Machine-learning estimates, not calculations

Compound & Space group & System & Method & Result \\
\hline
HfO2 & P21/c & interstitial Al atom [-1], monoclinic & ML-estimated r2SCAN & migration barrier 2.24 eV \\
MgO & Fm-3m & -1 state of Y_Mg–V_Mg pair, rock-salt & surrogate r2SCAN & diffusion barrier 2.72 eV \\
GaP & F-43m & Nb_Ga–V_Ga complex in the -1 charge state, zinc-blende & ML-HSE06 & migration barrier 2.31 eV \\
In2O3 & Ia-3 & H_i(-1), bixbyite & surrogate r2SCAN & hopping barrier for long-range diffusion 1.43 eV \\
tetragonal ZrO2 & - & Mg in interstitial configuration with charge +2 & surrogate r2SCAN & diffusion barrier 2.03 eV \\
orthorhombic NiSi & - & Zn_Si-V_Si pair & estimated r2SCAN & diffusion barrier 1.72 eV \\
GaAs & F-43m & C hopping via vacancies, zinc-blende, on As's site, paired with a vacancy of As, charge -1 & ML-predicted r2SCAN & long-range migration barrier 2.49 eV \\
Y3Al5O12 & Ia-3d & interstitial Br atom, q = +1, garnet & estimated r2SCAN & migration barrier 1 eV \\